Estimates for ideal, clean interfaces

{"formula": "CrI3(0001)/ScVO4(100) stack", "xc": "ML-r2SCAN+rVV10", "separation work [J/m2]": 0.27}
{"formula": "YGa2(10-11)/RuSb2(010) stack", "xc": "ML-r2SCAN+rVV10", "remark": "this method failed a lab check: work of separation", "separation work [J/m2]": 1.61}
{"formula": "AuZn(110)/RbDyO2(10-14) stack", "xc": "ML-r2SCAN+rVV10", "remark": "this method failed a lab check: work of separation", "separation work [J/m2]": 0.89}
{"formula": "Rh2S3(001)/MnO2(110) stack", "xc": "ML-r2SCAN+rVV10", "separation work [J/m2]": 1.33}
{"formula": "Pm-3m AuZn(111) on P63/mcm Sc5Ge3(0001)", "xc": "ML-r2SCAN+rVV10", "separation work [J/m2]": 3.24}
{"formula": "CaPtF6(01-12)/polar orthorhombic ZrO2(210) stack", "xc": "ML-r2SCAN+rVV10", "separation work [J/m2]": 1.03}
{"formula": "Pnma CoB(110) on Pnma CuSbS2(001)", "xc": "ML-r2SCAN+rVV10", "remark": "this method failed a lab check: work of separation", "separation work [J/m2]": 2.19}
{"formula": "TiC(100)/CdZnTe2(100) [zincblende (110)] stack", "xc": "ML-r2SCAN+rVV10", "remark": "this method failed a lab check: work of separation", "separation work [J/m2]": 0.59}
{"formula": "Pnnm NiSb2(010) on Cc Ga2Se3(010)", "xc": "ML-r2SCAN+rVV10", "remark": "this method failed a lab check: work of separation", "separation work [J/m2]": 0.94}
{"formula": "YbIn(110)/RuSi(110) stack", "xc": "ML-r2SCAN+rVV10", "remark": "this method failed a lab check: work of separation", "separation work [J/m2]": 2.85}
{"formula": "Cmcm ZrSi2(010) on R-3c CaCO3(10-14)", "xc": "ML-r2SCAN+rVV10", "remark": "this method failed a lab check: work of separation", "separation work [J/m2]": 0.99}
{"formula": "Gd3BiO3(001)/MoSe2(0001) stack", "xc": "ML-r2SCAN+rVV10", "separation work [J/m2]": 0.66}
{"formula": "P63/mmc Sr(10-10) on Imm2 Cu2GeTe3(101)", "xc": "ML-r2SCAN+rVV10", "separation work [J/m2]": 1.53}
{"formula": "ZrW2(111)/Nb2GaC(0001) stack", "xc": "ML-r2SCAN+rVV10", "separation work [J/m2]": 6.27}
{"formula": "Pt(111)/SrIn2P2(0001) stack", "xc": "ML-r2SCAN+rVV10", "remark": "this method failed a lab check: work of separation", "separation work [J/m2]": 2.94}
{"formula": "P-31m Ta2N(0001) on P6222 NbSi2(0001)", "xc": "ML-r2SCAN+rVV10", "separation work [J/m2]": 5.1}
{"formula": "Ag2SiS3(10-1)/As2SO6(001) stack", "xc": "ML-r2SCAN+rVV10", "separation work [J/m2]": 0.18}
{"formula": "RuAl(110)–BN(0001) (layered boron nitride structure) interface", "xc": "ML-r2SCAN+rVV10", "remark": "this method failed its lab check", "ideal work of separation (W_sep) [J/m2]": 0.67}
{"formula": "Fm-3m Pd(100) on Fd-3m Si(100)", "xc": "ML-r2SCAN+rVV10", "remark": "this method failed a lab check: work of separation", "separation work [J/m2]": 5.23}
{"formula": "Pnma ZrGe(001) on P63/m Nb3Se4(10-10)", "xc": "ML-r2SCAN+rVV10", "separation work [J/m2]": 1.48}
{"formula": "Ni2B(211)/MgF2(110) stack", "xc": "ML-r2SCAN+rVV10", "remark": "this method failed a lab check: work of separation", "separation work [J/m2]": 0.78}
{"formula": "Cu3Au(111) on TiO2(001) (anatase structure)", "xc": "ML-r2SCAN+rVV10", "remark": "this method failed a lab check: a work of adhesion's change between two substrates", "ideal work of separation (W_sep) [J/m2]": 1.01}
{"formula": "Pnma Ru2Si(001) on Pm-3m ZrRu(100)", "xc": "ML-r2SCAN+rVV10", "separation work [J/m2]": 4.55}
{"formula": "P-3m1 Ti2O(10-10) on Pnma Co2Si(001)", "xc": "ML-r2SCAN+rVV10", "separation work [J/m2]": 4.92}
{"formula": "LaTaO4(001)/SiGe(110) stack", "xc": "ML-r2SCAN+rVV10", "separation work [J/m2]": 1.1}
{"formula": "VNi3(101)/HfSi(110) stack", "xc": "ML-r2SCAN+rVV10", "separation work [J/m2]": 4.46}
{"formula": "Fm-3m Mg2Ge(110) on P-4m2 CdZnTe2(100) [zincblende (110)]", "xc": "ML-r2SCAN+rVV10", "separation work [J/m2]": 1.28}
{"formula": "P63/mcm Ti5Si3(10-11) on P4/mmm NbRu(101)", "xc": "ML-r2SCAN+rVV10", "separation work [J/m2]": 4.26}
{"formula": "NiAl(110)–HfSi(210) (FeB structure) interface", "xc": "ML-r2SCAN+rVV10", "remark": "this method has passed no lab check, and failed one on pairs that react", "ideal work of separation (W_sep) [J/m2]": 2.89}
{"formula": "TiB(001)/CoSi(100) stack", "xc": "ML-r2SCAN+rVV10", "separation work [J/m2]": 3.93}
{"formula": "PbSe(100)/FeSi(100) stack", "xc": "ML-r2SCAN+rVV10", "separation work [J/m2]": 1.78}
{"formula": "SmRh(110)/Nb3Si2(100) stack", "xc": "ML-r2SCAN+rVV10", "separation work [J/m2]": 3.24}